compound, space group, functional, Debye temperature (ΘD) [K]
Ca2MnZnP4Pt2, Amm2, ML-r2SCAN, 318
La8Y6Ni, "R-3, No. 148", ML-r2SCAN, 164
Ti6InBi, Amm2, ML-r2SCAN, 330
Pd3Au3In2, "Pmmm, No. 47", ML-r2SCAN, 218
Li3Tl3Zn5SiS8, "I-4m2, No. 119", ML-r2SCAN, 250
Sr7(PO4)2(OH)8, "P2_1/c, No. 14", ML-r2SCAN, 430
La6CrO12, "R-3, No. 148", ML-r2SCAN, 371
La8RhSb2, "C2/m, No. 12", ML-r2SCAN, 172
Li6CaPo5GeBi5, P3m1, ML-r2SCAN+rVV10, 158
RbCsS, "Pnma, No. 62", ML-r2SCAN+rVV10, 149
Ba3LaAgGe13, "Cmce, No. 64", ML-r2SCAN, 253
lanthanum nickel borocarbide, "I4/mmm, No. 139", ML-r2SCAN, 473
Ag2ZnF4, "I4/mmm, No. 139", ML-r2SCAN, 201
Al2SbO4, "P4/nnc, No. 126", ML-r2SCAN, 494
titanium diarsenide, "Fd-3m, No. 227", ML-r2SCAN, 406
InCuGe, "P-62m, No. 189", ML-r2SCAN, 217
LaAgZnGe2, I-4m2, ML-r2SCAN, 257
ZrIrGe2, "Cmcm, No. 63", ML-r2SCAN, 246
Mg2Pt4ZnAl3, "P-4m2, No. 115", ML-r2SCAN, 271
La3CuIn3, "Imm2, No. 44", ML-r2SCAN, 200
Ba3Bi2B2RuF25, "Pc, No. 7", ML-r2SCAN, 226
NbZn3Ni8Sn, "Cmcm, No. 63", ML-r2SCAN, 399
La4In15Ga8Si5, P4/mmm, ML-r2SCAN, 227
Sr2LaCu6, "P6/mmm, No. 191", ML-r2SCAN, 223
germanium dibromide, "P-3m1, No. 164", ML-r2SCAN+U+rVV10, 167
Y2Rh6Ta, "C2/c, No. 15", ML-r2SCAN, 314
BaCd3S4, Pm, ML-r2SCAN, 210
Ni8Zn, "I4/mmm, No. 139", ML-r2SCAN, 488
CuRu10N4H4S4Cl2, "P-1, No. 2", ML-r2SCAN+rVV10, 323
NiCo3, "Pnma, No. 62", ML-r2SCAN, 503
ZnIrOsAl, F-43m, ML-r2SCAN, 387
Ca2CrTiSe6, "C2/m, No. 12", ML-r2SCAN+U, 245